These calculated values have been blurred a little, so none is exact.

The approximate HSE06 + spin-orbit coupling result for the hole barrier from the first layer into the second of the interface of In0.1875Al0.8125As0.9375P0.0625 with aluminum arsenide (substrate: GaAs(001)) is about 0.20 eV.
As for GaAs/Si0.125Ge0.875 on Ge(110), the hole barrier from the first layer into the second with approximate HSE06 + spin-orbit coupling comes out at -0.61 eV.
The hole barrier from the first layer into the second obtained with approximate dielectric-dependent hybrid + spin-orbit coupling for the interface of La0.5Bi0.5Ga0.25Sc0.75O3 with Pb0.5Sr0.5HfO3 (substrate: La0.5Bi0.5Ga0.25Sc0.75O3(001)) is 0.1 eV.
For a system consisting of the interface of indium arsenide with Al0.75In0.25As (substrate: InP(001)), the approximate HSE06 + spin-orbit coupling hole barrier from the first layer into the second is about 0.6 eV.
Approximate HSE06 + spin-orbit coupling predicts the hole barrier from the first layer into the second for InAs/In0.1875Ga0.8125Sb on GaSb(001) to be -0.62 eV.
With exchange and correlation described by approximate HSE06 + spin-orbit coupling, the hole barrier from the first layer into the second for the interface of ZnTe0.0625S0.9375 with zinc selenide (substrate: ZnS0.1875Se0.8125(110)) is about -0.36 eV.
Method: approximate HSE06 + spin-orbit coupling; property: hole barrier from the first layer into the second; structure: the interface of Ga0.6875Al0.3125P with AlP0.5625As0.4375 (substrate: AlP(001)); value: -0.01 eV.
If approximate HSE06 + spin-orbit coupling is used for MgS0.0625Se0.9375/Hg0.25Cd0.75S on MgS0.0625Se0.9375(001), the resulting hole barrier from the first layer into the second is -0.7 eV.
According to approximate dielectric-dependent hybrid + spin-orbit coupling, the hole barrier from the first layer into the second for the interface of Ba0.5Sr0.5Hf0.25Ge0.75O3 with Bi0.5La0.5ScO3 (substrate: La0.5Bi0.5ScO3(001)) equals -0.90 eV.
For the interface of In0.125Al0.875As0.5625Sb0.4375 with In0.3125Al0.6875As0.5625Sb0.4375 (substrate: InP(001)), we find the approximate HSE06 + spin-orbit coupling hole barrier from the first layer into the second to be about -0.3 eV.
Approximate HSE06 + spin-orbit coupling | the interface of Al0.25In0.75P with Ga0.0625In0.9375P (substrate: GaAs0.625Sb0.375(001)) | hole barrier from the first layer into the second | -0.20 eV
If you need the hole barrier from the first layer into the second for the interface of AlSb0.125P0.875 with Cd0.125Mg0.875S0.875Te0.125 (substrate: Ge(110)), approximate HSE06 + spin-orbit coupling gives about 1.3 eV.
We report the approximate HSE06 + spin-orbit coupling hole barrier from the first layer into the second for the interface of Al0.9375In0.0625P with Ga0.75In0.25P (substrate: In0.25Ga0.75P(001)) as -0.61 eV.
According to approximate HSE06 + spin-orbit coupling, the hole barrier from the first layer into the second for AlAs/Al0.6875Ga0.3125As on Al0.6875Ga0.3125As(001) equals about -0.18 eV.
System: GaAs/In0.0625Al0.9375As0.75P0.25 on GaAs(001); functional: approximate HSE06 + spin-orbit coupling; hole barrier from the first layer into the second: about 0.8 eV.
